Estimated by a model fitted to DFT

formula; functional; remark; work of separation W_sep [J/m²]
body-centered cubic Nb(100) covered by tetragonal Mn2Au(110); ML-r²SCAN+rVV10; -; 3.22
La(111) on GeO2(110) (rutile structure); ML-r²SCAN+rVV10; this method failed a lab check: a work of adhesion's change between two substrates; 2.76
B1 KI(100) covered by hexagonal WC(11-20); ML-r²SCAN+rVV10; this method failed a lab check: work of separation; 0.75
cubic CuI(111)B covered by trigonal SrMg2As2(0001); ML-r²SCAN+rVV10; -; 0.8
wolframite-type InTaO4(−111) covered by Ba(110); ML-r²SCAN+rVV10; this method failed a lab check: a work of adhesion's change between two substrates; 2.38
P42/mnm IrO2(110) on P6/mmm TaB2(10-11); ML-r²SCAN+rVV10; -; 2.69
Al3Sc(111) on NiSi2(110) (fluorite structure); ML-r²SCAN+rVV10; this method has passed no lab check, and failed one on pairs that react; 2.38
P-3m1 SiTe2(0001) on Pm-3m NbRh3(100); ML-r²SCAN+rVV10; -; 2.82
Chevrel-phase Mo3Te4(01-12) covered by Pu2C3-type Y2C3(110); ML-r²SCAN+rVV10; -; 1.75
tetragonal Cu2CdSiTe4(001) covered by tetragonal Ni3P(110); ML-r²SCAN+rVV10; this method failed a lab check: work of separation; 1.1
cubic CoGa(110) covered by cubic SrTl(100); ML-r²SCAN+rVV10; -; 2.06
TiAl-ended antiperovskite-type Ti3AlN(111) covered by Y(0001); ML-r²SCAN+rVV10; this method has passed no lab check, and failed one on pairs that react; 2.86
FeB-type TiB(001) covered by cubic V3Si(110); ML-r²SCAN+rVV10; -; 5.84
I41md TaAs(101) on P4/mbm Mo3B2(201); ML-r²SCAN+rVV10; -; 3.68
Cmcm HfSi2(010) on Pnma Ba3GeO(010); ML-r²SCAN+rVV10; this method failed a lab check: work of separation; 1.19
P63/mmc Os(10-11) on P21212 Pd7Se4(010); ML-r²SCAN+rVV10; -; 3.49
orthorhombic CdP2(100) covered by CrSi2-type NbGe2(10-11); ML-r²SCAN+rVV10; this method failed a lab check: work of separation; 1.31
Im-3m Ta(100) on Im-3m Na(110); ML-r²SCAN+rVV10; -; 1.15
B1 NaI(100) covered by A15 W(100); ML-r²SCAN+rVV10; this method failed a lab check: work of separation; 0.66
cubic CuBr(110) covered by cubic ScPt3(110); ML-r²SCAN+rVV10; this method failed a lab check: work of separation; 1.69
tetragonal AgGaS2(101) covered by cubic InP(100); ML-r²SCAN+rVV10; -; 0.9
B-ended aluminium diboride-type MgB2(10−14) covered by Al(111); ML-r²SCAN+rVV10; this method has passed no lab check, and failed one on pairs that react; 1.66
Si-ended A15-type Mo3Si(110) covered by Pd(001); ML-r²SCAN+rVV10; this method has passed no lab check, and failed one on pairs that react; 4.3
trigonal V6C5(0001) covered by orthorhombic BaPd(010); ML-r²SCAN+rVV10; -; 1.85
C2/c Li3TaO4(001) on I-4 Cu2ZnGeTe4(100); ML-r²SCAN+rVV10; -; 0.28
L12 TmIn3(100) covered by tetragonal CuAu(101); ML-r²SCAN+rVV10; -; 2.4
Cu3Au-type VIr3(111) covered by anti-ThCr2Si2-type Gd2BiO2(001); ML-r²SCAN+rVV10; -; 3.53
rhombohedral KYS2(10-14) covered by cubic LaMg2(110); ML-r²SCAN+rVV10; this method failed a lab check: work of separation; 0.78
tetragonal CuBSe2(110) covered by post-perovskite CaPtO3(010); ML-r²SCAN+rVV10; -; 0.97
Re(0001) on In2O3(11−20) (corundum structure); ML-r²SCAN+rVV10; this method failed a lab check: a work of adhesion's change between two substrates; 2.46
P63/mmc Dy(10-10) on Fd-3m LiGa(111); ML-r²SCAN+rVV10; -; 1.71
rhombohedral PdCoO2(01-12) covered by hexagonal ZrB2(0001); ML-r²SCAN+rVV10; -; 4.35